monolayer GaSe on Sb(01-12)
functional: ML-r2SCAN+rVV10 with HSE06 band edges
remark: this method failed a lab check
ΦBn: 0.86 eV

Bi (01-12)/monolayer GaS contact
functional: ML-r2SCAN+rVV10 with HSE06 band edges
remark: this method failed a lab check
ΦBn: 0.62 eV

monolayer HfS2 on Cu(111)
functional: ML-r2SCAN+rVV10 with HSE06 band edges
remark: this method failed a lab check
ΦBn: 0.25 eV

monolayer ZrS3 on In(001)
functional: ML-r2SCAN+rVV10 with HSE06 band edges
remark: this method failed a lab check
ΦBn: 0.07 eV

NbSe2/monolayer MoSi2N4 contact
functional: ML-r2SCAN+rVV10 with HSE06 band edges
remark: this method failed a lab check
ΦBn: 1.90 eV

TaC (100)/monolayer GaSe contact
functional: ML-r2SCAN+rVV10 with HSE06 band edges
remark: this method failed a lab check
ΦBn: 0.38 eV

Au (100)/monolayer WSi2N4 contact
functional: ML-r2SCAN+rVV10 with HSE06 band edges
remark: this method failed a lab check
ΦBn: 1.48 eV

Al (100)/monolayer α-In2Se3 (tetrahedral In down) contact
functional: ML-r2SCAN+rVV10 with HSE06 band edges
remark: this method failed a lab check
ΦBn: 0.33 eV